ML-r2SCAN+U gives AgMoF5 [C2/c] (temp. 300 K) an isotopically pure lattice thermal conductivity of 0.9 W/(m K). ML-r²SCAN gives Ba3Y2WO9 [Immm] a mean lattice thermal conductivity with one isotope of each element at 300 K by the Boltzmann equation in r2SCAN of 2.0 W/(m K).